The following values are all machine-learning estimates of the named functional's results, rather than calculations or measurements. Some random noise has been added.

Note on an extra Mn atom between lattice sites at the Ir2Si (Co2Si type)/Ge(111) interface (remark: an idealized interface): dopant segregation energy (best interface site relative to the semiconductor interior, negative if the interface is preferred) with ML-estimated r2SCAN is -2.8 eV.
Within ML-estimated HSE06, the binding energy for the C_i defect in the first coordination shell of substitutional B on the Si site in SiGe (remark: all defects neutral) comes to 1.5 eV.
ML-estimated HSE06 | an extra Cu atom between lattice sites trapped by a cluster of one N substituted next to a vacancy in Si (Fd-3m) (remark: all defects neutral) | binding energy of the added interstitial | 3.15 eV
The ML-estimated HSE06 binding energy of the added interstitial for germanium containing one Au atom in an interstitial position attached to the dopant-decorated vacancy TeV (remark: all defects neutral) is 3.9 eV.
Q: What is the ML-estimated r2SCAN segregation energy for B at an interstitial site at the boundary between Si(001) and a film of ScNiGa2 (remark: an idealized interface)? A: -4.0 eV.
For Mn substituting for Si in the first coordination shell of the Re-on-Si substitution in SiGe (F-43m), we find the ML-estimated HSE06 association energy (energy released on pairing, with all species neutral) to be 0.8 eV.
The ML-estimated r2SCAN data give the solute segregation energy (energy with the dopant at its preferred interface site less that with it in the semiconductor) for the Nb interstitial at the boundary between Si(110) and a film of TaGe2 (remark: an idealized interface) as -2.50 eV.
Estimated pair binding energy (neutral charge states, negative if unbound) for the defect formed when a vacancy on the Zn sublattice captures Zr at an interstitial site in ZnS (F-43m) (ML-estimated HSE06): about 6.7 eV.
System: the vacancy-dopant cluster C3AlV in Si; functional: ML-estimated HSE06; total association energy (energy released when the vacancy and all dopants come together, all species neutral): 2.7 eV.
The ML-estimated HSE06 number for the binding energy (cost of moving the two defects far apart, all species neutral) of Sb at a site normally held by Ge and the Au interstitial on neighbouring sites in germanium is 0.79 eV.
